crystal, space group, functional, result
tetragonal PKFe₄S₈, No. 119, ML-HSE06, electronic permittivity 6.29
monoclinic Hg₃Cd₃Se₂S₄, No. 9, ML-r²SCAN and r²SCAN+rVV10, electronic permittivity 8.1
rhombohedral Cu₃SbS₃, No. 148, ML-r²SCAN, electronic permittivity 13.9
triclinic Ba₃GeO₄, No. 2, ML-r²SCAN, electronic permittivity 4.26
trigonal ZnNb₂Ca₄P₂O₇, No. 156, ML-r²SCAN, electronic permittivity by r2SCAN 6.39
trigonal CrSc₂F₉, No. 164, ML-r²SCAN+U and HSE06, electronic permittivity 2.15
orthorhombic WTiO₅, No. 63, ML-r²SCAN+U and HSE06, electronic permittivity 4.77
orthorhombic Cu₃MnO₅, No. 63, ML-r²SCAN+U and HSE06, electronic permittivity 7.54
Sr5Ba3Si4, Pm, ML-r²SCAN, electronic permittivity 14.1
monoclinic zinc antimonate (ZnSb₂O₆), No. 9, ML-r²SCAN+U and PBEsol+U, electronic permittivity 4.58
cubic MgLi₆Te₄, No. 227, ML-r²SCAN and r²SCAN+rVV10, electronic permittivity 4.66
monoclinic HfSiSnGeO₈, No. 8, ML-r²SCAN, electronic permittivity by r2SCAN 3.87
Ca3MgBrCl3F4, I-4, ML-HSE06, electronic permittivity 2.72
RaTaSbO6, P-31c, ML-HSE06, electronic permittivity 3.36
monoclinic BaZnAsO₄F, No. 14, ML-r²SCAN, electronic permittivity by r2SCAN 2.95
orthorhombic Cs₂Si₃N₆O₂₂, No. 60, ML-r²SCAN and r²SCAN+rVV10, electronic permittivity 2.36
triclinic Ga₃Ti₂La₆Sr₅P₉N₆, No. 2, ML-r²SCANh, electronic permittivity 8.6
orthorhombic H₃₇C₂₈S₂N₃, No. 20, ML-HSE06, electronic permittivity 2.63
rhombohedral Mg₂₆O₂₅, No. 148, ML-r²SCAN, electronic permittivity by r2SCAN 3.19
orthorhombic B₄O₃N₂, No. 43, ML-r²SCAN, electronic permittivity 2.82
tetragonal Be₂SiC₂, No. 115, ML-r²SCAN, electronic permittivity 7.30
Ba4Zn3CdSn4Se16, Pnnm, ML-r²SCAN, electronic permittivity by r2SCAN 6.54
tetragonal Al₆Zr₂GeO₁₅, No. 121, ML-r²SCAN, electronic permittivity 3.61
monoclinic BiYS₃, No. 14, ML-r²SCAN, electronic permittivity by r2SCAN 8.3
KBiSe2, R-3m, ML-r²SCAN, electronic permittivity by r2SCAN 8.2
trigonal Tl₂Si₃SnAs₄S₉, No. 147, ML-r²SCAN, electronic permittivity by r2SCAN 6.82
tetragonal cadmium aluminum selenide (CdAl₂Se₄), No. 82, ML-HSE06, electronic permittivity 5.45
orthorhombic TiLiF₄, No. 60, ML-r²SCAN+U and HSE06, electronic permittivity 2.28
tetragonal KIn₂TaP₄, No. 121, ML-r²SCAN, electronic permittivity by r2SCAN 8.8
monoclinic Cu₈Ba₇K₈O₁₅, No. 6, ML-r²SCAN+U and HSE06, electronic permittivity 3.43
monoclinic lithium vanadium pyrophosphate (LiVP₂O₇), No. 4, ML-r²SCAN+U and HSE06, electronic permittivity 2.80
orthorhombic LuBa₄SbO₈, No. 65, "ML-HSE06, on the structure from r²SCAN", electronic permittivity in HSE06 3.76